Estimates, from a fitted model

Columns: ML-estimated volume per atom [Å³]; ML-estimated Debye characteristic temperature [K]; ML-estimated melting point [K]; ML-estimated highest phonon frequency [cm⁻¹]
Sr2Be2Sb3 | 26.0 257 1439 490
TaTi | 17.75 188 2069 250
Al2P3H12Se12N3 | 18.24 195 604 2500
La3SiI3 | 36.3 165 1376 260
P4mm NiSrAg2Se2F2 | 18.07 212 1140 340
Cu7ZnNa3O6 | 13.35 287 1151 650
Rb2NaGaF6 | 14.91 345 1202 530
H8SnC3BrN | 12.25 218 398 3200
ZnGd2Se2O2 | 19.21 272 1793 500
CsCo2 | 26.7 135 799 310
CrCsB16 | 8.85 948 2313 1100
Na4GeSe4 | 25.9 203 941 290
SnTeO3 | 15.82 282 1142 700
Ho3Ge13Rh4 | 17.91 301 1318 270
InAs0.18Sb0.82 | 33.0 212 856 200
Cs2SCl6 | 29.6 149 765 380